Neural-network predictions for real and hypothetical materials (not simulated directly).

At the ML-r²SCAN and r²SCAN+rVV10 level, Tb$_{3}$InTe$_{6}$ (space group R3m) shows a high-frequency dielectric constant ε$_{∞}$ of 8.6. At the ML-r²SCAN level, CrTe21W2O48 (space group Cc) shows an effective mass (holes) of 27.1 m_e.